{"compound": "ThSrAs2", "space_group": "R-3m, rhombohedral", "method": "ML-r2SCAN+rVV10", "average electron effective mass [m0]": 0.31}
{"compound": "C16H32N4O8S2", "space_group": "P-1, triclinic", "method": "ML-r2SCAN+rVV10", "average electron effective mass [m0]": 7.2}
{"compound": "NpScK2Te4", "space_group": "P2/m, monoclinic", "method": "ML-r2SCAN+rVV10", "average electron effective mass [m0]": 0.67}
{"compound": "In2K2Te3", "space_group": "C2/m, monoclinic", "method": "ML-r2SCAN+rVV10", "average electron effective mass [m0]": 0.262}
{"compound": "CaGe2O5", "space_group": "C2/c, monoclinic", "method": "ML-r2SCAN meta-GGA", "average electron effective mass [m0]": 0.37}
{"compound": "FeNiAg2F7", "space_group": "Imma, orthorhombic", "method": "ML-r2SCAN+U", "average electron effective mass [m0]": 14.8}
{"compound": "Fr2Mg12SiNi4O19", "space_group": "Immm", "method": "ML-r2SCAN+U", "average electron effective mass [m0]": 4.9}
{"compound": "Zr5Br3N5Cl2", "space_group": "P1, triclinic", "method": "ML-r2SCAN meta-GGA", "average electron effective mass [m0]": 1.06}
{"compound": "Cs3AsTe3", "space_group": "P213", "method": "ML-r2SCAN+rVV10", "average electron effective mass [m0]": 6.4}
{"compound": "C7H3N2O6Rb", "space_group": "C2/c, monoclinic", "method": "ML-r2SCAN+rVV10", "average electron effective mass [m0]": 6.1}
{"compound": "KCr2AgP4Se10S4", "space_group": "C2", "method": "ML-r2SCAN+rVV10", "average electron effective mass [m0]": 4.3}
{"compound": "MoNO2F5", "space_group": "P1", "method": "ML-r2SCAN+rVV10", "average electron effective mass [m0]": 18.3}
{"compound": "KAsB2O6", "space_group": "Pmn21", "method": "ML-r2SCAN meta-GGA", "average electron effective mass [m0]": 0.79}
{"compound": "Rh3AcO4Br4", "space_group": "Pmm2", "method": "ML-r2SCAN meta-GGA", "average electron effective mass [m0]": 0.79}
{"compound": "Nb2RaO6", "space_group": "Pbcn, orthorhombic", "method": "ML-r2SCAN meta-GGA", "average electron effective mass [m0]": 4.2}
{"compound": "ScCuMgS4", "space_group": "C2/c, monoclinic", "method": "ML-r2SCAN meta-GGA", "average electron effective mass [m0]": 0.64}